These calculated values have been blurred a little, so none is exact

approximate r2SCAN run on GeO2 (P42/mnm), interstitial S atom [+2], rutile finished: migration energy (along [1 1 0]) = 2.31 eV
approximate HSE06 run on SnO2, In substituting Sn and migrating via a Sn vacancy carrying total charge -5, rutile (remark: r2SCAN's barrier changed by -0.46 eV from the smaller supercell to the larger, so it may not be converged in the cell's size; The guest and the vacancy have formal charges of one sign, so they may repel, and be kept together only by the definition) finished: hopping barrier for long-range diffusion (in all three dimensions) = 2.64 eV
approximate r2SCAN run on Hf0.5Zr0.5O2 in hafnia's polar orthorhombic form, with Hf and Zr in alternate (001) planes, N_int, q = -3 finished: migration barrier (along [1 0 0]) = 1.45 eV
approximate HSE06 run on bixbyite Sc2O3, Sc-site Ti with an adjacent Sc vacancy, q = -2 finished: migration barrier (in all three dimensions) = 2.84 eV
approximate r2SCAN run on ZnTe (F-43m), interstitial manganese diffusion, zinc-blende, charge +1, unpaired electrons: 4 finished: migration barrier (in all three dimensions) = 0.68 eV
approximate HSE06 run on InGaZnO4, mobile interstitial Au [+1], ordered crystalline (remark: r2SCAN's barrier changed by +0.31 eV from the smaller supercell to the larger, so it may not be converged in the cell's size) finished: long-range migration barrier (along [0 1 0]) = 0.74 eV
approximate r2SCAN run on ZnO (P63mc), diffusing Al interstitials with charge +3, wurtzite (remark: In r2SCAN a form with the displaced host atom further from the guest, or the host further rearranged, lies up to 0.3 eV below the lowest compact form) finished: long-range migration barrier (within the (0 0 1) plane) = 1.64 eV
approximate r2SCAN run on BN (P63/mmc), Cr migration by the interstitial mechanism, hexagonal, charge 0 (remark: At the highest saddle the closed shell isn't the lowest electronic state; If the spin changes on the way, to 4 unpaired electrons, the barrier in r2SCAN could be as low as 0.35 eV; If the spin changes on the way, to 4 unpaired electrons, the barrier in HSE06 could be as low as 0.19 eV; If the spin changes on the way, to 2 unpaired electrons, the barrier in r2SCAN in the smaller cell could be as low as 1.31 eV) finished: migration enthalpy (within the (0 0 1) plane) = 2.36 eV
approximate r2SCAN run on Cu2O, Ga_i carrying total charge +1, cuprite finished: migration barrier (in all three dimensions) = 0.7 eV
approximate HSE06 run on bulk 2H-WSe2, N on the Se site paired with a Se vacancy, q = +1 finished: migration barrier (within the (0 0 1) plane) = 3.22 eV
approximate r2SCAN run on Ga2O3, C on O moving with a neighbouring V_O in charge state 0, β-phase finished: migration energy (along [0 1 0]) = 2.94 eV
approximate r2SCAN run on AlAs (F-43m), mobile interstitial Sb in the -1 charge state, zinc-blende (remark: In r2SCAN a form with the displaced host atom further from the guest, or the host further rearranged, lies up to 0.6 eV below the lowest compact form) finished: activation energy for migration (in all three dimensions) = 0.83 eV
approximate r2SCAN run on Ta, diffusing C interstitials, bcc finished: energy barrier for diffusion (excluding formation) (in all three dimensions) = 1.87 eV
approximate r2SCAN run on HfO2 (Pca21), H migration by the interstitial mechanism, polar orthorhombic, charge +1 finished: long-range migration barrier (along [0 0 1]) = 0.79 eV
approximate r2SCAN run on SiO2 (P3221), C(i)^0, α-quartz (remark: The r2SCAN search in 72 sites also met a path whose top is at only about 2.5 eV; The lowest form's or the saddle's largest moves, in the smaller cell and then in HSE06, add up to over 0.8 Å, so HSE06's value is less sure) finished: migration enthalpy (in all three dimensions) = 3.06 eV
approximate HSE06 run on zinc-blende CdTe, Au_i carrying total charge +1 finished: migration energy (in all three dimensions) = 0.26 eV